Estimates, from a fitted model

# ML-estimated formation enthalpy [eV/atom]; ML-estimated Debye temperature [K]
Rb$_3$AlH$_6$, -0.31, 255
CN$_3$, 0.59, 287
MgNi, -0.15, 396
Cs4SBr2, -1.69, 120
LuSGe (Pnma), -1.46, 303
Zr$_3$Pd, -0.42, 255
Ba$_3$O$_4$, -2.59, 260
YCo, -0.17, 292
NaHoCl4, -2.43, 193
K$_2$Sb$_2$P$_2$O$_{11}$ (P2$_1$/c), -2.19, 405
Si$_2$Ir, -0.50, 307
Al$_{1.99}$Rh$_{0.01}$FeGe, -0.26, 437
Pr2Si3O9, -3.47, 452
Tb$_2$Se$_3$, -2.11, 239
P$_4$Te$_3$ (Pnma), 0.01, 172
Ni2TiO4, -2.13, 581
Zn$_{0.98}$Cu$_{0.02}$WO$_4$, -2.11, 371
OsGe$_2$, -0.10, 383
BaP, -1.18, 223
PrGa$_3$La$_4$O$_{12}$, -3.25, 419
TiSn$_2$NCl$_5$, -1.28, 187
NdMn5.7Cu0.3Sn6, -0.23, 299
Rb$_3$P, -0.34, 142
VFeCo2, -0.15, 453
Nd$_3$Tm$_2$Sb$_3$P$_2$, -1.43, 265
V$_{17}$C$_{31}$ (P-4n2), -0.14, 876
Cr$_2$Mo (Fd-3m), 0.05, 506
Te$_2$WO$_6$ (P-1), -1.48, 272
ZrSn$_3$, -0.45, 262
SmO$_2$, -3.27, 418
Rb$_2$P$_2$O$_4$, -2.19, 242
Cs$_2$SnF$_6$, -2.98, 174